Surrogate-model predictions

rutile SnO2, zinc at the tin position adjacent to barium at the tin position by estimated DFT-HSE06 (remark: shallow levels aren't counted) → transition level above valence band (+2/+1) 0.09 eV
HfZrO4 [Pc, #7], indium at the zirconium position adjacent to gallium at the hafnium position, an ordered alloy by ML-estimated DFT-HSE06 (remark: shallow levels aren't counted) → transition level above valence band (-2/-4) 5.41 eV
wurtzite BeO, nickel interstitial adjacent to potassium at the beryllium position by estimated DFT-HSE06 (remark: shallow levels aren't counted) → transition level above valence band (+3/+2) 0.06 eV
4H-SiC, fluorine interstitial adjacent to germanium at the carbon position by ML-DFT-HSE06 (remark: shallow levels aren't counted) → transition level above valence band (+2/+1) 0.33 eV